# Neural-network predictions for materials that may not exist (not first-principles results)

K21ScPa7In5S37 (Fd-3)
functional: ML-r2SCAN
electron density of states mass: 17.2 m_e

LiFeSeS (P-1)
functional: ML-r2SCAN+rVV10
electron density of states mass: 6.1 m_e

KAc3YTh3P5O13 (P-1)
functional: ML-r2SCAN
electron density of states mass: 2.37 m_e

C6H16Ga6NiSe2 (P-1)
functional: ML-r2SCAN+rVV10
electron density of states mass: 3.3 m_e

Sr2RhTeO6 (C2/m)
functional: ML-r2SCAN
electron density of states mass: 6.1 m_e

AuGeIrS4 (Imma)
functional: ML-r2SCAN
electron density of states mass: 0.40 m_e

BaHgO2 (R-3m)
functional: ML-r2SCAN
electron density of states mass: 1.08 m_e

Ba4Te3Se (Cmmm)
functional: ML-r2SCAN+rVV10
electron density of states mass: 0.86 m_e

CeO(SO4) (C2/c)
functional: ML-r2SCAN
electron density of states mass: 37 m_e

NaAg(CB)2 (C2/c)
functional: ML-r2SCAN
electron density of states mass: 0.89 m_e

Ga4TeWO12 (C2/m)
functional: ML-r2SCAN+U
electron density of states mass: 1.41 m_e

KAlP (Cmce)
functional: ML-r2SCAN+rVV10
electron density of states mass: 1.40 m_e

La2IrCoO6 (C2/m)
functional: ML-r2SCAN+U
electron density of states mass: 5.8 m_e

PbCoHAlP2O9 (P-1)
functional: ML-r2SCAN+U
electron density of states mass: 17.5 m_e

Ti7Sn8Ir4PdPt4 (Pm)
functional: ML-r2SCAN
electron density of states mass: 1.70 m_e

AgHg2PS4 (P-1)
functional: ML-r2SCAN
electron density of states mass: 0.41 m_e